Estimates, from a fitted model

# ML-estimated highest zone-centre phonon frequency [cm⁻¹]; ML-estimated formation enthalpy [eV per atom]; ML-estimated Debye temperature θ_D [K]; ML-estimated bulk modulus B [GPa]
H4OF is 3018, -1.13, 320, 11.1
Au2In2Eu is 158, -0.58, 160, 70
Li0.55Na0.45NiN2 [R-3m, no. 166] is 960, -0.12, 510, 91
Zn2MgN2 is 486, -0.42, 520, 136
Sc2Mn3H6SiS7 is 1440, -0.92, 350, 43.7
SnNa7H3O7 is 1717, -1.66, 410, 43.1
LaLiS2 is 337, -2.12, 310, 54
Li3Y2RbSe5 is 335, -1.78, 250, 36.8
Zn0.48Co0.52O [Fm-3m, no. 225] is 485, -1.51, 490, 180
Zn2TaHO5 is 1930, -2.18, 360, 106
NaAlH2SnS5 [Imma, no. 74] is 1625, -0.77, 250, 21.7
ordered Sn0.5Ge0.5S2 is 411, -0.46, 220, 19.3
Fe6CoNb3CaO16 is 774, -2.22, 500, 169
Bi3Cl8 is 287, -0.96, 150, 20.5
Cu0.08Ag0.92I is 144, -0.32, 110, 25.0
Cs3SbO8 is 840, -1.21, 190, 28.6